{"compound": "Al16CoCu7", "space_group": "Fm-3m, no. 225", "method": "ML-DFT (r2SCAN)", "electron-phonon resistivity at 300 K [μΩ-cm]": 6.2}
{"compound": "Li2Rh", "space_group": "I4/mmm", "method": "ML-DFT (r2SCAN)", "electron-phonon resistivity at 300 K [μΩ-cm]": 10.2}